These calculated values have been blurred a little, so none is exact.

Next is the Li–Si complex (Li<sub>Zn</sub>–Si<sub>Zn</sub>) in wurtzite zinc monoxide (remark: a level of Li_Zn(0) may be missing; Li_Zn probably holds its hole too weakly here), where approximate HSE06 hybrid DFT puts the binding energy E<sub>b</sub> (p-type limit, E<sub>F</sub> = E<sub>v</sub>, energy cost of separating the pair) at about 0.93 eV.
[approximate HSE06 hybrid DFT] The binding energy E<sub>b</sub> (n-type limit, E<sub>F</sub> = E<sub>c</sub>, energy cost of separating the pair) for the N–vacancy complex (N<sub>O</sub>–V<sub>Al</sub>) in theta-aluminum(III) oxide (remark: N_O–v_Al(-4) may not be converged; N_O–v_Al can rearrange into a lower defect; v_Al(-3) may not be converged) is -1.50 eV.
The table lists the approximate r2SCAN meta-GGA binding energy E<sub>b</sub> (Cl<sub>S</sub><sup>0</sup> + F<sub>S</sub><sup>-</sup> ⇌ (Cl<sub>S</sub>-F<sub>S</sub>)<sup>-</sup>, energy cost of separating the pair) for the Cl–F complex (Cl<sub>S</sub>–F<sub>S</sub>) in 2H-moly disulfide as about 0.26 eV.
Approximate HSE06 hybrid DFT puts the binding energy E<sub>b</sub> (p-type limit, E<sub>F</sub> = E<sub>v</sub>, energy cost of separating the pair) for the In–N complex (In<sub>Ga</sub>–N<sub>i</sub>) in alpha-gallium mononitride at -0.74 eV.
Going by approximate r2SCAN meta-GGA, the binding energy E<sub>b</sub> (N<sub>O</sub><sup>-</sup> + N<sub>O</sub><sup>-</sup> ⇌ (N<sub>O</sub>-N<sub>O</sub>)<sup>2-</sup>, energy cost of separating the pair) for the N–N complex (N<sub>O</sub>–N<sub>O</sub>) in polar orthorhombic hafnium(IV) oxide (Pca2<sub>1</sub>, No. 29) should be -0.21 eV.
The binding energy E<sub>b</sub> (Al<sub>Zr</sub><sup>0</sup> + Ca<sub>Zr</sub><sup>0</sup> ⇌ (Al<sub>Zr</sub>-Ca<sub>Zr</sub>)<sup>0</sup>, energy cost of separating the pair) for the Al–Ca complex (Al<sub>Zr</sub>–Ca<sub>Zr</sub>) in baddeleyite (zirconium(IV) oxide) (remark: the host may rearrange around Al_Zr–Ca_Zr(0); the host may rearrange around Ca_Zr(0)), according to approximate r2SCAN meta-GGA, is 0.98 eV.
[approximate r2SCAN meta-GGA] The binding energy E<sub>b</sub> (N<sub>O</sub><sup>+</sup> + Ta<sub>Hf</sub><sup>+</sup> ⇌ (N<sub>O</sub>-Ta<sub>Hf</sub>)<sup>2+</sup>, energy cost of separating the pair) for the N–Ta complex (N<sub>O</sub>–Ta<sub>Hf</sub>) in hafnium zirconate (Pc, No. 7, atomically ordered alloy) is 0.38 eV.
If approximate r2SCAN meta-GGA is used for the La–Ta complex (La<sub>Hf</sub>–Ta<sub>Hf</sub>) in hafnium zirconate (Pc, No. 7, atomically ordered alloy), the resulting binding energy E<sub>b</sub> (La<sub>Hf</sub><sup>-</sup> + Ta<sub>Hf</sub><sup>+</sup> ⇌ (La<sub>Hf</sub>-Ta<sub>Hf</sub>)<sup>0</sup>, energy cost of separating the pair) is about 0.25 eV.
Evaluating the binding energy E<sub>b</sub> (Mg<sub>Si</sub><sup>2-</sup> + Li<sub>i</sub><sup>+</sup> ⇌ (Mg<sub>Si</sub>-Li<sub>i</sub>)<sup>-</sup>, energy cost of separating the pair) for the Mg–Li complex (Mg<sub>Si</sub>–Li<sub>i</sub>) in quartz (silicon(IV) oxide) (P3<sub>2</sub>21, No. 154) with approximate HSE06 hybrid DFT gives about 2.6 eV.
We report the approximate PBE0 binding energy E<sub>b</sub> (Hf<sub>Al</sub><sup>+</sup> + Sr<sub>La</sub><sup>0</sup> ⇌ (Hf<sub>Al</sub>-Sr<sub>La</sub>)<sup>+</sup>, energy cost of separating the pair) for Hf on Al's site next to Sr on La's site in rhombohedral LaAlO3 (R-3c) as about -0.05 eV.
For a system consisting of As on N's site next to a vacancy of N in wurtzite GaN (P63mc), the approximate HSE06 hybrid DFT binding energy E<sub>b</sub> (As<sub>N</sub><sup>0</sup> + V<sub>N</sub><sup>3+</sup> ⇌ (As<sub>N</sub>-V<sub>N</sub>)<sup>3+</sup>, energy cost of separating the pair) is 0.9 eV.
This section concerns the In–H complex (In<sub>Ga</sub>–H<sub>i</sub>) in wurtzite gallium mononitride, whose binding energy E<sub>b</sub> (In<sub>Ga</sub><sup>0</sup> + H<sub>i</sub><sup>-</sup> ⇌ (In<sub>Ga</sub>-H<sub>i</sub>)<sup>-</sup>, energy cost of separating the pair) in approximate HSE06 hybrid DFT is 0.23 eV.
For Fe on Ga's site next to interstitial Ga in wurtzite GaN (P63mc) (remark: Fe_Ga–Ga_i(+2) has rearranged away from the named sites), the binding energy E<sub>b</sub> (Fe<sub>Ga</sub><sup>0</sup> + Ga<sub>i</sub><sup>2+</sup> ⇌ (Fe<sub>Ga</sub>-Ga<sub>i</sub>)<sup>2+</sup>, energy cost of separating the pair) at the approximate HSE06 hybrid DFT level of theory is 3.32 eV.
With approximate r2SCAN meta-GGA, the binding energy E<sub>b</sub> (Mg<sub>Hf</sub><sup>0</sup> + S<sub>O</sub><sup>4+</sup> ⇌ (Mg<sub>Hf</sub>-S<sub>O</sub>)<sup>4+</sup>, energy cost of separating the pair) for the Mg–S complex (Mg<sub>Hf</sub>–S<sub>O</sub>) in monoclinic hafnium(IV) oxide (P2<sub>1</sub>/c, No. 14) (remark: Mg_Hf–S_O(+4) may not be converged) is about 4.65 eV.
In the case of the C–Fe complex (C<sub>Si</sub>–Fe<sub>i</sub>) in c-elemental silicon, the binding energy E<sub>b</sub> (C<sub>Si</sub><sup>0</sup> + Fe<sub>i</sub><sup>0</sup> ⇌ (C<sub>Si</sub>-Fe<sub>i</sub>)<sup>0</sup>, energy cost of separating the pair) from approximate r2SCAN meta-GGA is 0.2 eV.
Modelling Mn on Ga's site next to interstitial F in wurtzite GaN (P63mc) (remark: Mn_Ga–F_i can rearrange into a lower defect; F_i can rearrange into a lower defect) with approximate r2SCAN meta-GGA, one finds that the binding energy E<sub>b</sub> (Mn<sub>Ga</sub><sup>0</sup> + F<sub>i</sub><sup>-</sup> ⇌ (Mn<sub>Ga</sub>-F<sub>i</sub>)<sup>-</sup>, energy cost of separating the pair) is about 1.38 eV.
The approximate HSE06 hybrid DFT value of the binding energy E<sub>b</sub> (As<sub>B</sub><sup>0</sup> + As<sub>B</sub><sup>+</sup> ⇌ (As<sub>B</sub>-As<sub>B</sub>)<sup>+</sup>, energy cost of separating the pair) for the As–As complex (As<sub>B</sub>–As<sub>B</sub>) in c-boron monoarsenide is 0.48 eV.
Property: binding energy E<sub>b</sub> (n-type limit, E<sub>F</sub> = E<sub>c</sub>, energy cost of separating the pair); system: the C–F complex (C<sub>Ge</sub>–F<sub>i</sub>) in diamond-cubic germanium (Fd-3m, No. 227); approximate HSE06 hybrid DFT value: 0.22 eV.
